Neural-network predictions for real and hypothetical materials (not simulated directly)

[ML-r2SCAN+rVV10 with HSE06 band edges] 1L ZrS2 in contact with Cd (10-10) (remark: this method failed a lab check): electron barrier height = 0.29 eV
[ML-r2SCAN+rVV10 with HSE06 band edges] 1L PdS2 in contact with NiSi2 (111) (remark: this method failed a lab check): electron barrier height = 0.69 eV
[ML-r2SCAN+rVV10 with HSE06 band edges] monolayer Sb2Te3 on NiSi2(110) (remark: this method failed a lab check): electron barrier height = -0.12 eV
[ML-r2SCAN+rVV10 with HSE06 band edges] 1L α-In2Se3 (tetrahedral In down) in contact with As (01-12) (remark: this method failed a lab check): electron barrier height = 0.53 eV
[ML-r2SCAN+rVV10 with HSE06 band edges] 1L MoSe2 in contact with Pd (111) (remark: this method failed a lab check): electron barrier height = 1.01 eV
[ML-r2SCAN+rVV10 with HSE06 band edges] 1L phosphorene in contact with Ga (010) (remark: this method failed a lab check): electron barrier height = 0.56 eV
[ML-r2SCAN+rVV10 with HSE06 band edges] monolayer α-In2Se3 (tetrahedral In down) on Ru(10-10) (remark: this method failed a lab check): electron barrier height = 0.24 eV
[ML-r2SCAN+rVV10 with HSE06 band edges] 1L GaTe in contact with VN (100) (remark: this method failed a lab check): electron barrier height = 0.41 eV
[ML-r2SCAN+rVV10 with HSE06 band edges] 1L α-In2Se3 (tetrahedral In down) in contact with NiSi2 (110) (remark: this method failed a lab check): electron barrier height = 0.57 eV
[ML-r2SCAN+rVV10 with HSE06 band edges] 1L antimonene in contact with Cr (100) (remark: this method failed a lab check): electron barrier height = 1.11 eV
[ML-r2SCAN+rVV10 with HSE06 band edges] 1L PbI2 in contact with Y (0001) (remark: this method failed a lab check): electron barrier height = 1.20 eV
[ML-r2SCAN+rVV10 with HSE06 band edges] 1L GaS in contact with Pt (111) (remark: this method failed a lab check): electron barrier height = 1.12 eV
[ML-r2SCAN+rVV10 with HSE06 band edges] monolayer Bi2Se3 on Tl(0001) (remark: this method failed a lab check): electron barrier height = -0.89 eV
[ML-r2SCAN+rVV10 with HSE06 band edges] 1L WS2 in contact with RhTe2 (remark: this method failed a lab check): electron barrier height = 1.12 eV
[ML-r2SCAN+rVV10 with HSE06 band edges] 1L WSSe (S side down) in contact with Y (10-10) (remark: this method failed a lab check): electron barrier height = 0.76 eV
[ML-r2SCAN+rVV10 with HSE06 band edges] 1L HfS2 in contact with Ti2CCl2 (remark: this method failed a lab check): electron barrier height = 0.25 eV
[ML-r2SCAN+rVV10 with HSE06 band edges] 1L WSSe (Se side down) in contact with Ir (100) (remark: this method failed a lab check): electron barrier height = 1.12 eV
[ML-r2SCAN+rVV10 with HSE06 band edges] 1L antimonene in contact with Co (0001) (remark: this method failed a lab check): electron barrier height = 0.79 eV
[ML-r2SCAN+rVV10 with HSE06 band edges] monolayer SnS on Y(10-10) (remark: this method failed a lab check): electron barrier height = 0.84 eV
[ML-r2SCAN+rVV10 with HSE06 band edges] 1L SnS2 in contact with Al (100) (remark: this method failed a lab check): electron barrier height = 0.71 eV
[ML-r2SCAN+rVV10 with HSE06 band edges] 1L PbI2 in contact with In (101) (remark: this method failed a lab check): electron barrier height = -0.26 eV
[ML-r2SCAN+rVV10 with HSE06 band edges] 1L Bi2Se3 in contact with CoSi2 (111) (remark: this method failed a lab check): electron barrier height = -0.55 eV
[ML-r2SCAN+rVV10 with HSE06 band edges] 1L GaSe in contact with Re (10-10) (remark: this method failed a lab check): electron barrier height = 1.12 eV
[ML-r2SCAN+rVV10 with HSE06 band edges] monolayer MoTe2 on PtTe2 (remark: this method failed a lab check): electron barrier height = 0.62 eV
[ML-r2SCAN+rVV10 with HSE06 band edges] 1L SnSe2 in contact with Tl (0001) (remark: this method failed a lab check): electron barrier height = 0.04 eV
[ML-r2SCAN+rVV10 with HSE06 band edges] 1L BiOI in contact with ZrC (100) (remark: this method failed a lab check): electron barrier height = -0.48 eV
[ML-r2SCAN+rVV10 with HSE06 band edges] 1L PdS2 in contact with Re (10-10) (remark: this method failed a lab check): electron barrier height = 1.22 eV
[ML-r2SCAN+rVV10 with HSE06 band edges] 1L SnSe in contact with PtTe (remark: this method failed a lab check): electron barrier height = 1.23 eV
[ML-r2SCAN+rVV10 with HSE06 band edges] monolayer GaTe on As(0001) (remark: this method failed a lab check): electron barrier height = 0.68 eV
[ML-r2SCAN+rVV10 with HSE06 band edges] 1L α-In2Se3 (octahedral In down) in contact with Ir (100) (remark: this method failed a lab check): electron barrier height = 0.00 eV
[ML-r2SCAN+rVV10 with HSE06 band edges] monolayer TiS3 on NiTe2 (remark: this method failed a lab check): electron barrier height = 0.31 eV
[ML-r2SCAN+rVV10 with HSE06 band edges] 1L ZrNCl in contact with IrTe2 (remark: this method failed a lab check): electron barrier height = 0.45 eV